Surrogate-model predictions for possibly hypothetical materials (not calculations)

[ML-DFT (r2SCAN)] glassy Al2O3–MgO–Sc2O3 (57.4 mol% Al2O3, 36.1 mol% MgO, 6.6 mol% Sc2O3) (remark: a learned potential made the glass): formation energy per atom = -3.1 eV per atom
[ML-DFT (PBEsol)] KCu2Cl4 [Fddd]: resistivity ρ at 300 K = 105 μΩ·cm
[ML-DFT (r2SCAN)] sodium beryllium zinc phosphide (Na3Be2ZnP3) [#63]: electron effective mass m* = 0.6 m_0
[ML-r2SCAN on a learned potential's paths] Li3VO4 [I-43m], Li migration by the vacancy mechanism, charge: 1, path: the easiest: activation barrier for hopping = 0.5 eV
[an ML model of the study of adsorption in HSE06 (starting from r2SCAN's structures)] titanium germanide (Ti5Ge4) [#87], (110) face: E_ad of H using HSE06 = -0.6 eV
[ML-DFT (r2SCAN)] cadmium palladium telluride (Cd16PdTe16) [#217], (111) face: OH adsorption energy using the regularized-restored SCAN (r²SCAN) functional = 0.6 eV
[ML-hybrid DFT (HSE06)] amorphous Ga23Ge20Te47Se10 (remark: a learned potential made the glass): predicted E_g excluding tail states = 1.6 eV
[ML-r2SCAN+rVV10] glassy Si0.71B0.29O1.28N0.38 (remark: a learned potential made the glass): Young's modulus (Y) = 79 GPa
[ML-HSE06 with spin–orbit coupling] CdS0.8125Te0.1875/In0.5Ga0.5As on a (001) ZnSe substrate (remark: this method failed a lab check): E_c(In0.5Ga0.5As) - E_c(CdS0.8125Te0.1875) = 0.1 eV
[ML-DFT (r2SCAN)] HfNi2Ga–ZnS (110) interface: interface energy E_int = 0.3 J/m²
[ML-hybrid DFT (HSE06)] YIn2AgTe12 [P43212]: clamped-ion dielectric permittivity ε(∞) = 15
[ML-DFT (r2SCAN)] Sr2BiSbO6 [#1]: formation energy = -2.2 eV per atom
[ML-r2SCAN+rVV10 with HSE06 band edges] Hf2S (0001)/ErAuSn (100) (remark: this method failed a lab check; 4f levels left out): electron injection barrier = 0.2 eV
[ML-DFT (r2SCAN)] yttrium disilicide [#164], (0001) face: WF = 4.8 eV
[ML-r2SCAN+rVV10] Ni2SbTe2 bilayer (remark: this method failed a lab check): work of separation W_sep = 0.42 J/m²
[ML-r2SCANh] CaGaSiO4F [#15]: clamped-ion dielectric permittivity ε(∞) = 2.9
[ML-r2SCAN with HSE06's shift] amorphous Si52P48 oxide (remark: a learned potential made the glass; this method failed a lab check): predicted Tauc-plot optical bandgap = 7.6 eV
[ML-HSE06 with spin–orbit coupling] Al0.8125Ga0.1875As0.25Sb0.75/GaSb on GaSb(001) (remark: this method failed a lab check): E_v(Al0.8125Ga0.1875As0.25Sb0.75) - E_v(GaSb) = -0.4 eV
[ML-DFT (r2SCAN)] intermetallic YPd6In5 [#65]: formation energy = -0.7 eV per atom
[ML-r2SCAN with HSE06's shift] amorphous Si58Al28Cu10Co4 oxide (remark: a learned potential made the glass; this method failed a lab check): predicted Tauc-plot optical bandgap = 4.8 eV
[ML-r2SCAN with hybrid band edges] film of Be0.5In0.5O0.76N0.33 on GaN (remark: a learned potential made the glass; this method failed a lab check): ΔE_c (Be0.5In0.5O0.76N0.33 relative to GaN) = -0.8 eV
[ML-r2SCAN+rVV10 with HSE06 band edges] Pb(001) on InTaO4(010) (wolframite structure): electron injection barrier = 1.9 eV
[ML-DFT (r2SCAN)] Ti3PdMg2 [Cmmm]: unscreened plasma frequency = 2.5 eV
[ML-DFT (r2SCAN)] intermetallic MgZrAuIn [#47]: unscreened plasma frequency = 4.6 eV